Machine-learning estimates, not calculations

We ran ML-estimated r²SCAN+rVV10 on the interface between Pb (111) and Ti-terminated CaTiO3 (010) (remark: this method failed a lab check: a work of adhesion's change between two substrates) and found that its work of separation is 0.5 J/m². We ran ML-estimated r²SCAN+rVV10 on P-6m2 WN(10-10) on P63/mmc Ru2B3(10-12) and found that its work of separation is 2.52 J/m².